Approximate values from a learned model for materials that may not exist:

With ML-r²SCAN+rVV10 with HSE06 band edges, we obtain for CuAlTe2 (110) contacted by PtIn2 (110) (remark: this method failed a lab check) an Ec − EF at the interface of 1.37 eV. Calculations on SiSe2 (110) contacted by Bi2Ru2O7 (111), lattice match 4 with ML-r²SCAN+rVV10 with HSE06 band edges (remark: this method failed a lab check) yield an Ec − EF at the interface of 0.27 eV. Calculations on hexagonal Si3N4 (10-10) contacted by PrMg (110) with ML-r²SCAN+rVV10 with HSE06 band edges (remark: this method failed a lab check; 4f levels left out) yield an Ec − EF at the interface of 3.27 eV. Calculations on Pm-3m ErMg(110) on I-42d CuGaTe2(110) with ML-r²SCAN+rVV10 with HSE06 band edges (remark: this method failed a lab check; 4f levels left out) yield an Ec − EF at the interface of 0.48 eV. With ML-r²SCAN+rVV10 with HSE06 band edges, we obtain for K2S (111) contacted by Nb3Sn (110) (remark: this method failed a lab check) an Ec − EF at the interface of 0.16 eV. Calculations on AlN (11-20) contacted by Ag (100), lattice match 2 with ML-r²SCAN+rVV10 with HSE06 band edges (remark: this method failed a lab check) yield an Ec − EF at the interface of 2.86 eV. With ML-r²SCAN+rVV10 with HSE06 band edges, we obtain for LaGaO3 (001) contacted by Fe (110) (remark: this method failed a lab check) an Ec − EF at the interface of 1.68 eV. With ML-r²SCAN+rVV10 with HSE06 band edges, we obtain for Pnma NiSi(111) on R3m MoS2(0001) (remark: this method failed a lab check) an Ec − EF at the interface of 0.53 eV. With ML-r²SCAN+rVV10 with HSE06 band edges, we obtain for AlSb (100) contacted by LaZn (110), lattice match 2 (remark: this method failed a lab check) an Ec − EF at the interface of 0.79 eV. Calculations on Gd2Ti2O7 (110) contacted by TiIr3 (110) with ML-r²SCAN+rVV10 with HSE06 band edges (remark: this method failed a lab check; 4f levels left out) yield an Ec − EF at the interface of 0.80 eV. Calculations on CaAgAs (10-10) contacted by AlB2-type YSi2 (10-11) with ML-r²SCAN+rVV10 with HSE06 band edges (remark: this method failed a lab check) yield an Ec − EF at the interface of 0.05 eV. Calculations on MoO3 (100) contacted by LaRh2 (110) with ML-r²SCAN+rVV10 with HSE06 band edges (remark: this method failed a lab check) yield an Ec − EF at the interface of 0.18 eV. With ML-r²SCAN+rVV10 with HSE06 band edges, we obtain for Sc2S3 (001) contacted by CoPt (101) (remark: this method failed a lab check) an Ec − EF at the interface of 0.31 eV. Calculations on Sr2Nb2O7 (010) contacted by HoHg (110) with ML-r²SCAN+rVV10 with HSE06 band edges (remark: this method failed a lab check; 4f levels left out) yield an Ec − EF at the interface of -0.05 eV. With ML-r²SCAN+rVV10 with HSE06 band edges, we obtain for AlP (110) contacted by hexagonal NbN (10-11) (remark: this method failed a lab check) an Ec − EF at the interface of 0.76 eV. With ML-r²SCAN+rVV10 with HSE06 band edges, we obtain for Zn2SnO4 (011) [spinel (111)] contacted by ZrTe2 (0001) (remark: this method failed a lab check) an Ec − EF at the interface of 1.10 eV.